Predictions of a model fitted to DFT for materials that may not exist (not first-principles results).

compound, symmetry, functional, characteristic Debye temperature Θ [K]
GaScN3, Cm, ML-DFT (r2SCAN), 557
Nb5PdPt4, P4/mmm, ML-DFT (r2SCAN), 375
PbSe7, P21/c, ML-DFT (r2SCAN), 141
Y2PdCu2, C2/m, ML-DFT (r2SCAN), 215
In2FeAg2GeSe9, P21, ML-DFT (r2SCAN), 171
ZrCuZn2, Cmcm, ML-DFT (r2SCAN), 361
Gd4Ti4Mn4Co2Si11, Cm, ML-DFT (r2SCAN), 496
K2MgAlF7, Imma, ML-r2SCAN+U, 504